ML-HSE06 predicts that glassy Bi0.1Se0.46S0.44 (remark: a learned potential made the glass) has an estimated electronic band gap ignoring tail states of 2.10 eV.
ML-r²SCAN with HSE06's shift gives amorphous Ti89La11 oxide (remark: a learned potential made the glass; this method failed a lab check) an estimated Tauc optical gap of 4.07 eV.
ML-HSE06 predicts that a substitutional Se impurity at the As site in Ba3As14 (space group P21/c, No. 14) (remark: further charges may be stable) has a charge-state transition level (0/1−) referenced to the VBM of 1.35 eV.
ML-r²SCAN+rVV10 predicts that monolayer MoTe2 supported on Au(111) has a work of separation without relaxation of 0.77 J m⁻².
ML-r²SCAN+D4 gives the (110) surface of MnRh2Se4 (space group Fd-3m) an ionization potential of 5.20 eV.
ML-HSE06 on a learned potential's paths predicts that interstitial O (O_i) diffusion in Ca3Sn2O7 (space group Cmcm, No. 63) (path: the easiest) has a migration energy of 1.21 eV.
ML-r2SCAN predicts that PdAg40Au15 (space group P1) has a shear modulus of elasticity of 30.4 GPa.
ML-r2SCAN predicts that the (30-32) surface of La3Pd2P3 (space group P-62m) has a workfunction of 3.21 eV.
ML-r²SCAN with hybrid band edges predicts that amorphous Ho0.7Mg0.3O1.35 on 4H-SiC (remark: a learned potential made the glass; this method failed a lab check; 4f levels left out) has a conduction-edge offset (Ho0.7Mg0.3O1.35 minus 4H-SiC) of -0.09 eV.
an ML model of a dielectric-dependent hybrid with spin–orbit coupling predicts that the AgNbO3/BiLuO3 heterojunction (substrate: Ba0.5Pb0.5TiO3(001)) (remark: this method failed a lab check) has a conduction-band edge of BiLuO3 above that of AgNbO3 of 1.76 eV.
ML-r²SCAN with HSE06 band edges predicts that a vanadium-on-Se antisite defect in VP2Se6 (space group P1, No. 1) (under the most favorable growth conditions for the defect) (remark: further charges may be stable) has a formation energy for E_F in the middle of the band gap of 2.41 eV.
ML-r2SCAN predicts that Y2Fe3 (space group Cmce, No. 64) has a plasma frequency ω_p of 1.84 eV.